Estimated by a model fitted to DFT

- Pna21 CdP2(100) on R-3 BaSnF6(01-12): estimated r2SCAN+rVV10 work of separation 0.37 J/m^2
- P63mc CdSe(10-10) on P21/c NdCuS2(001): estimated r2SCAN+rVV10 work of separation 0.63 J/m^2
- Mo5Si3(101) covered by Ta2C(01-11): estimated r2SCAN+rVV10 work of separation 4.66 J/m^2
- Fm-3m HfN(100) on P-4m2 CdZnTe2(100) [zincblende (110)]: estimated r2SCAN+rVV10 (remark: this method failed a lab check: work of separation) work of separation 0.94 J/m^2
- Immm Nb3B4(101) on P63/mmc NiAs(10-10): estimated r2SCAN+rVV10 work of separation 2.82 J/m^2
- SrZn2P2(0001) covered by Mo3Ge(100): estimated r2SCAN+rVV10 (remark: this method failed a lab check: work of separation) work of separation 2.33 J/m^2
- TiSi2(010) (Cmcm) covered by Tm(0001): estimated r2SCAN+rVV10 work of separation 3.72 J/m^2
- Ta2C(01-11) covered by V6Si5(010): estimated r2SCAN+rVV10 work of separation 4.17 J/m^2
- Pm-3n W(110) on Pm-3m LaMg(110): estimated r2SCAN+rVV10 work of separation 2.99 J/m^2
- TiO2(110) (P4_2/mnm) covered by RuB2(001): estimated r2SCAN+rVV10 (remark: this method failed a lab check: work of separation) work of separation 1.23 J/m^2
- hexagonal Co(10-11) covered by Cd(0001): estimated r2SCAN+rVV10 work of separation 2.18 J/m^2
- FePt(100) covered by Hf(10-11): estimated r2SCAN+rVV10 work of separation 5.05 J/m^2
- Ga2AsP(112) [zincblende (110)] covered by BaMoO3(100): estimated r2SCAN+rVV10 (remark: this method failed a lab check: work of separation) work of separation 0.88 J/m^2
- cubic LaAlO3(100) covered by NaMgF3(010): estimated r2SCAN+rVV10 work of separation 1.86 J/m^2
- Pm-3m CsPbCl3(110) on P-4m2 AlInAs2(112) [zincblende (110)]: estimated r2SCAN+rVV10 work of separation 0.54 J/m^2
- hexagonal CdSe(10-10) covered by Os(0001): estimated r2SCAN+rVV10 (remark: this method failed a lab check: work of separation) work of separation 1.69 J/m^2